formula & space group & system & method & remark & (1-/0) level relative to the valence band maximum [eV] \\
\hline
trigonal Sc4In2O9 & P-3c1 & Sc-site Zr & ML-HSE06 & further charges may be stable & 5.05 \\
monoclinic Na3Bi2ScS6 & C2/m & S-on-Na antisite defect & ML-r2SCAN with HSE06 band edges & further charges may be stable & 0.69 \\
MgZnTe2 & Cm & Zn on Te's site & ML-r2SCAN+rVV10 with HSE06 band edges & further charges may be stable & 1.85 \\
Be2TeSe & I-42d & Sb on Se's site & ML-r2SCAN with HSE06 band edges & further charges may be stable & 1.05 \\
orthorhombic Cu2MgSiS4 & Pmn21 & S vacancy defect & ML-DD-RSH-CAM & further charges may be stable & 2.92 \\
monoclinic SiS2 (silicon disulfide) & P21/c & S-site Cl & ML-DD-RSH-CAM & further charges may be stable & 3.48 \\
monoclinic Y2NbAsO8 & C2/c & Nb-site Co & ML-r2SCAN with HSE06 band edges & further charges may be stable & 1.47 \\
trigonal SrCu2GeS4 & P3221 & S-site N & ML-r2SCAN with HSE06 band edges & further charges may be stable & 0.62 \\
tetragonal Cu2GaYS4 & I-4 & Cu vacancy defect & ML-r2SCAN+rVV10 with HSE06 band edges & further charges may be stable & 0.14 \\
monoclinic Pd(NO3)2 (palladium nitrate) & P21/c & O-site F & ML-HSE06 & further charges may be stable & 1.94 \\
Mg2ZnS3 & Cc & Li on Mg's site & ML-r2SCAN with HSE06 band edges & further charges may be stable & 1.03 \\
cubic AlAs (aluminum arsenide) & F-43m & As-site Mo & ML-HSE06 & further charges may be stable & 1.29 \\